YAgNaBr5 (C2/c, monoclinic) was studied in ML-r2SCAN+rVV10 shifted to the HSE06 gap, where its threshold energy for direct absorption of 10 per micrometer equals 5.00 eV.

Within ML-r2SCAN+rVV10 shifted to the HSE06 gap, K6O2IBr (P4/mmm, tetragonal) is found to have a threshold energy for direct absorption of 10 per micrometer of 4.68 eV.

Al2ZrO4F2 (P3m1) was studied in ML-r2SCAN shifted to the HSE06 gap, where its threshold energy for direct absorption of 10 per micrometer equals 7.08 eV.

Within ML-r2SCAN shifted to the HSE06 gap, MgLa2GeS6 (R-3, rhombohedral) is found to have a threshold energy for direct absorption of 10 per micrometer of 2.80 eV.

Within ML-r2SCAN+rVV10 shifted to the HSE06 gap, W3Zr2Rb6N2O21 (C2/m, monoclinic) is found to have a threshold energy for direct absorption of 10 per micrometer of 5.51 eV.

CsGd2NpCl9 (R-3m) was studied in ML-r2SCAN+rVV10 shifted to the HSE06 gap, where its threshold energy for direct absorption of 10 per micrometer equals 1.48 eV.

Within ML-r2SCAN shifted to the HSE06 gap with spin–orbit coupling, Bi2SSeI2 (Pm, monoclinic) is found to have a threshold energy for direct absorption of 10 per micrometer of 1.94 eV.

Within ML-r2SCAN+U+rVV10 shifted to the HSE06 gap, cobalt tetrafluoride (C2/m, monoclinic) is found to have a threshold energy for direct absorption of 10 per micrometer of 4.26 eV.

Within ML-r2SCAN+rVV10 shifted to the HSE06 gap, C3H9BrB2O2 (P21, monoclinic) is found to have a threshold energy for direct absorption of 10 per micrometer of 7.23 eV.

Ga2SrGe2O8 (C2/c, monoclinic) was studied in ML-r2SCAN shifted to the HSE06 gap, where its threshold energy for direct absorption of 10 per micrometer equals 6.18 eV.

Fe2Ag2Sr3O5Te2 (I4/mmm, tetragonal) was studied in ML-r2SCAN shifted to the HSE06 gap, where its threshold energy for direct absorption of 10 per micrometer equals 2.54 eV.

LaTaRh2Sb2 (P21/c) was studied in ML-r2SCAN shifted to the HSE06 gap, where its threshold energy for direct absorption of 10 per micrometer equals 1.77 eV.

CeScIn3Bi3Se12 (P-1) was studied in ML-r2SCAN shifted to the HSE06 gap with spin–orbit coupling, where its threshold energy for direct absorption of 10 per micrometer equals 2.96 eV.

Nd2Te3O12 (C2/c, monoclinic) was studied in ML-r2SCAN shifted to the HSE06 gap, where its threshold energy for direct absorption of 10 per micrometer equals 5.06 eV.

calcium disulfide (I4/mcm, tetragonal) was studied in ML-r2SCAN shifted to the HSE06 gap, where its threshold energy for direct absorption of 10 per micrometer equals 3.71 eV.

K2AgVCl6 (C2/m) was studied in ML-r2SCAN+U+rVV10 shifted to the HSE06 gap, where its threshold energy for direct absorption of 10 per micrometer equals 3.42 eV.

GdAG (Ia-3d, cubic) was studied in ML-r2SCAN shifted to the HSE06 gap, where its threshold energy for direct absorption of 10 per micrometer equals 7.01 eV.

Within ML-r2SCAN+rVV10 shifted to the HSE06 gap, AcLaN2 (C2221, orthorhombic) is found to have a threshold energy for direct absorption of 10 per micrometer of 2.32 eV.

Within ML-r2SCAN+rVV10 shifted to the HSE06 gap, C6H16CaN14O10 (P-1, triclinic) is found to have a threshold energy for direct absorption of 10 per micrometer of 2.98 eV.

MgCaGeO4 (P21/m) was studied in ML-r2SCAN shifted to the HSE06 gap, where its threshold energy for direct absorption of 10 per micrometer equals 6.37 eV.

Within ML-r2SCAN+U shifted to the HSE06 gap, CoSnS2O8 (P-1, triclinic) is found to have a threshold energy for direct absorption of 10 per micrometer of 5.59 eV.

Within ML-r2SCAN+U shifted to the HSE06 gap, VMnLaO6 (P-31c, trigonal) is found to have a threshold energy for direct absorption of 10 per micrometer of 3.45 eV.

Ni6H14ClNO5 (P21, monoclinic) was studied in ML-r2SCAN+rVV10 shifted to the HSE06 gap, where its threshold energy for direct absorption of 10 per micrometer equals 4.17 eV.

SrCa2PdO5 (P1) was studied in ML-r2SCAN shifted to the HSE06 gap with spin–orbit coupling, where its threshold energy for direct absorption of 10 per micrometer equals 2.99 eV.